# Machine-learning estimates for materials that may not exist (not calculations)

We ran ML-DD-RSH-CAM on Zr on La's site in LaAl3C3 (P63/mmc) (remark: further charges may be stable) and found that its ε(+/0) − Ev is 0.53 eV. We ran ML-HSE06 on antisite N on the Cu sublattice in C16H7CuN9 (P-1) (remark: further charges may be stable) and found that its ε(+/0) − Ev is 0.75 eV. When a Si-on-Ga substitution in GaAlO3 (C2/m) is calculated with ML-r2SCAN with HSE06 band edges (remark: further charges may be stable), the ε(+/0) − Ev is 5.09 eV. We ran ML-DD-RSH-CAM on an O-site vacancy in Li5NO4 (Pbca) (remark: further charges may be stable) and found that its ε(+/0) − Ev is 3.49 eV. When a Sn-on-In substitution in InP (F-43m) is calculated with ML-HSE06 (remark: further charges may be stable), the ε(+/0) − Ev is 1.41 eV. We ran ML-HSE06 on a N-on-S substitution in GeS2 (Fdd2) (remark: further charges may be stable) and found that its ε(+/0) − Ev is 0.76 eV. When a Li-on-Zn substitution in CdZn2S3 (Cc) is calculated with ML-r2SCAN with HSE06 band edges (remark: further charges may be stable), the ε(+/0) − Ev is 0.16 eV. When H in an interstitial position in Ba2Sr2N3O3 (Fmmm) is calculated with ML-HSE06 (remark: further charges may be stable), the ε(+/0) − Ev is 0.90 eV. We ran ML-r2SCAN with HSE06 band edges on a La-on-Hg substitution in HgBeSe2 (I-42d) (remark: further charges may be stable) and found that its ε(+/0) − Ev is 1.88 eV. We ran ML-DD-RSH-CAM on an O-on-F substitution in LiTaF6 (R-3) (remark: further charges may be stable) and found that its ε(+/0) − Ev is 4.93 eV. We ran ML-r2SCAN with HSE06 band edges on a Cl-on-O substitution in ZrO2 (P21/c) (remark: further charges may be stable) and found that its ε(+/0) − Ev is 4.84 eV. We ran ML-HSE06 on a Cl-on-O substitution in Cd3SiO5 (P4/nmm) (remark: further charges may be stable) and found that its ε(+/0) − Ev is 2.51 eV. When F on O's site in ZnSnO3 (R-3) is calculated with ML-r2SCAN with HSE06 band edges (remark: further charges may be stable), the ε(+/0) − Ev is 3.34 eV. We ran ML-HSE06 on H in an interstitial position in Zr3TiO8 (I-42m) (remark: further charges may be stable) and found that its ε(+/0) − Ev is 4.10 eV. We ran ML-r2SCAN with HSE06 band edges on a Ni-on-Sc substitution in ScVO4 (I41/a) (remark: further charges may be stable) and found that its ε(+/0) − Ev is 0.80 eV. When H in an interstitial position in Ag2CdSnSeS3 (Cm) is calculated with ML-HSE06 (remark: further charges may be stable), the ε(+/0) − Ev is 1.11 eV. When antisite Bi on the Mg sublattice in NaMgBi (Pbca) is calculated with ML-DD-RSH-CAM (remark: further charges may be stable), the ε(+/0) − Ev is 0.50 eV. When a Mg-on-Li substitution in Li5AlO4 (Pbca) is calculated with ML-r2SCAN with HSE06 band edges (remark: further charges may be stable), the ε(+/0) − Ev is 6.06 eV. We ran ML-DD-RSH-CAM on interstitial Ta in Sr2YTaO6 (C2/m) (remark: further charges may be stable) and found that its ε(+/0) − Ev is 5.73 eV. We ran ML-r2SCAN with HSE06 band edges on antisite N on the S sublattice in Sr(SCN)2 (C2/c) (remark: further charges may be stable) and found that its ε(+/0) − Ev is 0.69 eV. When a Sb-on-Ge substitution in gamma-Sr2GeSe4 is calculated with ML-DD-RSH-CAM (remark: further charges may be stable), the ε(+/0) − Ev is 2.30 eV. When a Gd-on-Hg substitution in AgHg2AlS4 (I-42m) is calculated with ML-r2SCAN with HSE06 band edges (remark: further charges may be stable; 4f levels left out), the ε(+/0) − Ev is 1.54 eV. We ran ML-r2SCAN with HSE06 band edges on a native Sr interstitial in Sr3Rh2O6 (I4/mmm) (remark: further charges may be stable) and found that its ε(+/0) − Ev is 1.50 eV. We ran ML-HSE06 on W on Bi's site in Cd3(BiO4)2 (P21/c) (remark: further charges may be stable) and found that its ε(+/0) − Ev is 1.47 eV. When a Ca-on-B substitution in BNH2 (Pmma) is calculated with ML-DD-RSH-CAM (remark: further charges may be stable), the ε(+/0) − Ev is 1.95 eV. We ran ML-HSE06 on a Rh-on-O substitution in SI2O6 (C2/c) (remark: further charges may be stable) and found that its ε(+/0) − Ev is 1.21 eV. When Sb vacancy in Ga8SbAs7 (F-43m) is calculated with ML-r2SCAN with HSE06 band edges (remark: further charges may be stable), the ε(+/0) − Ev is 0.58 eV. We ran ML-r2SCAN+rVV10 with HSE06 band edges on a Fe-on-W substitution in W3Te2Se4 (P-6m2) (remark: further charges may be stable) and found that its ε(+/0) − Ev is 0.38 eV. When a Gd-on-Tl substitution in Tl2HfSe3 (P21/m) is calculated with ML-r2SCAN+rVV10 with HSE06 band edges (remark: further charges may be stable; 4f levels left out), the ε(+/0) − Ev is 1.00 eV. When Sn vacancy in Ca8Sn3Ge3N20 (Pna21) is calculated with ML-HSE06 (remark: further charges may be stable), the ε(+/0) − Ev is 1.16 eV. When a Cs-on-O substitution in SrV2O6 (C2/m) is calculated with ML-r2SCAN with HSE06 band edges (remark: further charges may be stable), the ε(+/0) − Ev is 2.84 eV.